Learned estimates of DFT results for materials that may not exist (not calculations):

Task: estimate the ML-r²SCAN with HSE06 band edges result for a CoGa3 contact to Ge(001) (remark: this method failed a lab check).
Answer: electron barrier 0.55 eV

Task: estimate the ML-r²SCAN with HSE06 band edges result for a TiRu contact to Si(111) (remark: this method failed a lab check).
Answer: electron barrier 0.41 eV

Q: What does ML-r²SCAN with HSE06 band edges give for a ZrNi2Ga contact to ZnTe(001) (remark: this method failed a lab check)?
A: The electron barrier is 1.07 eV.

Task: estimate the ML-r²SCAN with HSE06 band edges result for a Re2P contact to AlSb(110) (remark: this method failed a lab check).
Answer: electron barrier 0.86 eV

Q: What does ML-r²SCAN with HSE06 band edges give for a ZrBi contact to GaN(10-10) (remark: this method failed a lab check)?
A: The electron barrier is 0.49 eV.

Q: What does ML-r²SCAN with HSE06 band edges give for an Y contact to AlGaN2(0001) (remark: this method failed a lab check)?
A: The electron barrier is 1.03 eV.

Task: estimate the ML-r²SCAN with HSE06 band edges result for TiH2 on Si(110) (remark: this method failed a lab check).
Answer: electron barrier 0.32 eV

Task: estimate the ML-r²SCAN with HSE06 band edges result for a Mo2B contact to 6H-SiC(000-1) (remark: this method failed a lab check).
Answer: electron barrier 1.24 eV

Q: What does ML-r²SCAN with HSE06 band edges give for a ZrRu2 contact to Si(111), with Ga segregated at the interface (remark: this method failed a lab check)?
A: The electron barrier is 0.49 eV.

Task: estimate the ML-r²SCAN with HSE06 band edges result for a Hf4CuSi4 contact to CdS(10-10) (remark: this method failed a lab check).
Answer: electron barrier 0.09 eV

Task: estimate the ML-r²SCAN with HSE06 band edges result for a ZrIr2 contact to β-Ga2O3(010) (remark: this method failed a lab check).
Answer: electron barrier 0.28 eV

Task: estimate the ML-r²SCAN with HSE06 band edges result for ErPt2 on InP(110) (remark: this method failed a lab check; 4f levels left out).
Answer: electron barrier 0.24 eV